According to ML-HSE06 + SOC, the junction between GaSb0.625As0.375 and Ga0.375Al0.625As, (001) orientation, at the in-plane lattice constant of InAs (remark: this method failed a lab check) has a hole barrier from the first layer into the second of 0.52 eV.
At the ML-HSE06 + SOC level, Al0.3125Ga0.6875As0.75Sb0.25/Al0.1875Ga0.8125As on GaAs(110) (remark: this method failed a lab check) shows a hole barrier from the first layer into the second of 0.37 eV.
According to ML-HSE06 + SOC, the junction between In0.0625Al0.1875Ga0.75P and Ga0.75Al0.25P, (110) orientation, at the in-plane lattice constant of AlAs (remark: this method failed a lab check) has a hole barrier from the first layer into the second of 0.02 eV.
According to ML-HSE06 + SOC, the junction between In0.5Al0.1875Ga0.3125As and GaSb0.8125P0.1875, (001) orientation, at the in-plane lattice constant of InP (remark: this method failed a lab check) has a hole barrier from the first layer into the second of -0.72 eV.
At the ML-HSE06 + SOC level, In0.125Ga0.875Sb/In0.25Ga0.75As0.375Sb0.625 on InP(001) (remark: this method failed a lab check) shows a hole barrier from the first layer into the second of 0.29 eV.
At the ML-HSE06 + SOC level, In0.0625Ga0.9375As/Al0.4375Ga0.5625As0.5625Sb0.4375 on GaP(001) (remark: this method failed a lab check) shows a hole barrier from the first layer into the second of -0.41 eV.
At the ML-HSE06 + SOC level, In0.125Ga0.875As/In0.1875Al0.8125P on InP(001) (remark: this method failed a lab check) shows a hole barrier from the first layer into the second of 0.70 eV.
According to ML-HSE06 + SOC, AlAs0.625Sb0.375/AlAs0.375Sb0.625 on In0.375Al0.625As(001) (remark: this method failed a lab check) has a hole barrier from the first layer into the second of -0.26 eV.
At the ML-HSE06 + SOC level, the junction between Ge0.6875Si0.3125 and Si0.71875Ge0.1875Sn0.09375, (001) orientation, at the in-plane lattice constant of Ge0.9Sn0.1 (remark: this method failed a lab check) shows a hole barrier from the first layer into the second of 0.17 eV.
At the ML-HSE06 + SOC level, the junction between Zn0.8125Cd0.1875S0.875Te0.125 and In0.0625Al0.25Ga0.6875As, (001) orientation, at the in-plane lattice constant of GaAs (remark: this method failed a lab check) shows a hole barrier from the first layer into the second of -0.87 eV.
According to ML-HSE06 + SOC, the junction between In0.75Ga0.25As0.8125Sb0.1875 and Ga0.75In0.25As, (110) orientation, at the in-plane lattice constant of GaAs (remark: this method failed a lab check) has a hole barrier from the first layer into the second of 0.49 eV.
According to ML-HSE06 + SOC, the junction between Al0.75Ga0.25As0.75Sb0.25 and Al0.8125Ga0.1875As0.5625P0.4375, (001) orientation, at the in-plane lattice constant of GaAs (remark: this method failed a lab check) has a hole barrier from the first layer into the second of 0.67 eV.
At the ML-HSE06 + SOC level, the junction between GaP0.125As0.875 and GaP0.75As0.25, (001) orientation, at the in-plane lattice constant of GaAs (remark: this method failed a lab check) shows a hole barrier from the first layer into the second of 0.16 eV.
At the ML-HSE06 + SOC level, the junction between InP and AlSb0.4375As0.5625, (001) orientation, at the in-plane lattice constant of GaAs0.1875Sb0.8125 (remark: this method failed a lab check) shows a hole barrier from the first layer into the second of -0.31 eV.
According to ML-HSE06 + SOC, In0.4375Ga0.5625P/Si on Si0.5Ge0.5(001) (remark: this method failed a lab check) has a hole barrier from the first layer into the second of -0.13 eV.
At the ML-HSE06 + SOC level, Al0.9375Ga0.0625N/In0.0625Al0.0625Ga0.875N on GaN(0001) (remark: this method failed a lab check) shows a hole barrier from the first layer into the second of -0.54 eV.
At the ML-HSE06 + SOC level, the junction between ZnSe and Cd0.125Zn0.875Se, (001) orientation, at the in-plane lattice constant of GaAs (remark: this method failed a lab check) shows a hole barrier from the first layer into the second of -0.03 eV.
According to ML-HSE06 + SOC, the junction between InAs and GaAs, (001) orientation, at the in-plane lattice constant of InP (remark: this method failed a lab check) has a hole barrier from the first layer into the second of -0.01 eV.
At the ML-HSE06 + SOC level, the junction between AlAs and CdSe, (001) orientation, at the in-plane lattice constant of AlAs0.8125P0.1875 (remark: this method failed a lab check) shows a hole barrier from the first layer into the second of 0.16 eV.
According to ML-HSE06 + SOC, the junction between Mg0.125Cd0.875Se and InSb, (001) orientation, at the in-plane lattice constant of CdTe (remark: this method failed a lab check) has a hole barrier from the first layer into the second of -1.24 eV.
At the ML-HSE06 + SOC level, the junction between Al0.0625In0.9375As and GaSb0.4375As0.5625, (110) orientation, at the in-plane lattice constant of In0.3125Al0.6875As (remark: this method failed a lab check) shows a hole barrier from the first layer into the second of -0.19 eV.
At the ML-HSE06 + SOC level, the junction between In0.625Ga0.375As0.6875P0.3125 and AlSb0.9375As0.0625, (001) orientation, at the in-plane lattice constant of GaSb (remark: this method failed a lab check) shows a hole barrier from the first layer into the second of -0.07 eV.
According to ML-HSE06 + SOC, In0.6875Ga0.3125As/Al0.6875Ga0.3125As0.4375Sb0.5625 on In0.625Al0.375As(001) (remark: this method failed a lab check) has a hole barrier from the first layer into the second of -0.11 eV.
At the ML-HSE06 + SOC level, the junction between Ga0.375Al0.625As and GaAs, (001) orientation, at the in-plane lattice constant of In0.125Ga0.875As (remark: this method failed a lab check) shows a hole barrier from the first layer into the second of -0.37 eV.